Output of a DFT surrogate for possibly hypothetical materials (not simulated directly).

| Crystal | Symmetry | Method | Remark | Result |
|---|---|---|---|---|
| LiLuTi2O6 | R3, #146 | ML-DFT (r2SCAN) | - | shear elastic modulus 72 GPa |
| LaCrO3 | Imma, #74 | ML-r²SCAN+U | - | shear elastic modulus 94 GPa |
| Tc dissolved in Ir at 550 K | - | ML-DFT (r2SCAN) | - | ΔG_seg at grain boundaries -0.07 eV |
| glassy SnO2-GeO2 (molar ratio 95:5) | - | ML-DFT (r2SCAN) | a learned potential made the glass | static dielectric constant ε0 14.5 |